Estimates, from a fitted model

Columns: ML-estimated static dielectric constant; ML-estimated average volume per atom [Å³ per atom]
Mg₂Cr₆Co₄Si₂O₁₉: 10, 10.03
GeNiO3: 10, 9.82
Ti3Si3B3N3O13: 12, 11.12
Sr₂GdNbO₆: 32, 14.25
RuMn₀.₄₈₇₅Se₁.₄₆₂₅: 18, 17.99
Nd₂Se₄O₁₁: 11, 14.85
CaCu₄O₈: 10, 11.92
Zr₃Nd₂O₉: 25, 13.53
CuVGeO₄(OH): 10, 11.16
Be0.2Mg0.8O: 10, 8.90
Ba₄B₃LaSe₁₀: 12, 28.1
K₉Eu₄SeCl₁₉: 6.4, 30.0
Tm2Be6Te4Mo2O23: 10, 13.44
Ca₂ZnTi₂O₇: 64, 11.60
MnCrC8IO8: 4.7, 17.57
(NH₄)₂Mo₂O₇: 5.8, 10.62